Surrogate-model predictions

At the estimated HSE level, the (As_N + Be_Al) complex in aluminum nitride shows a binding energy Eb ((As_N-Be_Al)⁺² formed from As_N⁺² + Be_Al⁰, positive = bound) of 2.57 eV.

According to ML-estimated HSE, Be on Si's site next to Cu on C's site in 4H-SiC (space group P63mc) (remark: shallow levels aren't counted) has a triple acceptor level (-2/-3) above Ev of 2.76 eV.

According to ML-HSE, interstitial cobalt (Co_i) diffusion in magnesia (triply positive) has a migration barrier of 1.24 eV.

At the surrogate HSE level, the (C_N + Y_Ga) complex in gallium(III) nitride shows a binding energy Eb ((C_N-Y_Ga)⁺⁵ formed from C_N⁺³ + Y_Ga⁰ + 2 h⁺, positive = bound) of 0.85 eV.

At the surrogate HSE level, S on O's site next to interstitial H in bixbyite In2O3 (space group Ia-3) shows a binding energy Eb (Fermi level at the host's own trapped hole's level, positive = bound) of -1.63 eV.

According to ML-predicted HSE, the (Ba_La + Li_Al) complex in rhombohedral perovskite LAO (remark: shallow levels aren't counted) has a donor level (+1/0) above Ev of 0.44 eV.

At the ML-estimated HSE level, the (V_Si + Na_i) complex in low quartz (silicon dioxide) shows a binding energy Eb (neutral defects, positive = bound) of 5.52 eV.

According to estimated HSE, the (Ti_Cu + F_i) complex in cuprite copper(I) oxide has a binding energy Eb (neutral defects, positive = bound) of 2.5 eV.

According to ML-estimated HSE, interstitial tungsten (W_i) diffusion in monoclinic zirconium dioxide (singly positive) has a migration barrier of 2.9 eV.

According to surrogate HSE, the (B_Al + Mo_Al) complex in alpha-aluminum oxide (space group R-3c, rhombohedral) (remark: shallow levels aren't counted) has a double donor level (+2/+1) above Ev of 2.77 eV.

At the ML-estimated HSE level, Ta migration by the interstitial mechanism in YOF (space group R-3m) (rhombohedral, charge +5) shows a migration barrier of 2.28 eV.

According to ML-HSE, the (N_Ge + Li_i) complex in germanium has a binding energy Eb (neutral defects, positive = bound) of 1.35 eV.

According to surrogate HSE, Fe on Si's site next to interstitial Cl in diamond cubic Si (space group Fd-3m) has a binding energy Eb ((Fe_Si-Cl_i)⁺¹ formed from Fe_Si⁰ + Cl_i⁺¹, positive = bound) of 0.83 eV.

At the surrogate HSE level, Ti on Hf's site next to interstitial H in monoclinic HfO2 (space group P21/c) shows a binding energy Eb (neutral defects, positive = bound) of 2.28 eV.

According to ML-predicted HSE, the (Ti_Hf + C_i) complex in ordered Hf0.5Zr0.5O2 (space group Pc, monoclinic) (long-range-ordered alloy) has a binding energy Eb ((Ti_Hf-C_i)⁻³ formed from Ti_Hf⁻¹ + C_i⁻², positive = bound) of 0.17 eV.

At the estimated HSE level, the (Nb_B + Cu_i) complex in cubic boron arsenide (space group F-43m, cubic) (remark: shallow levels aren't counted) shows a triple donor level (+3/+2) above Ev of 0.01 eV.